Estimates for ideal, clean interfaces

| Compound | Method | Remark | Work per unit area to separate the interface into two free surfaces [J/m^2] |
|---|---|---|---|
| VTc(100) (Pm-3m) on a La2Sn2O7(100) (Fd-3m) substrate | ML-estimated r2SCAN+rVV10 | this method failed a lab check: work of separation | 3.1 |
| Ti5Si3(10-10) (P63/mcm) on a CrB(010) (Cmcm) substrate | ML-estimated r2SCAN+rVV10 | - | 5.21 |
| TaN(10-10) (P-62m) on a CaHBr(001) (P4/nmm) substrate | ML-estimated r2SCAN+rVV10 | this method failed a lab check: work of separation | 0.44 |
| LaRh2(111) (Fd-3m) on a BaSiO3(001) (P212121) substrate | ML-estimated r2SCAN+rVV10 | this method failed a lab check: work of separation | 1.1 |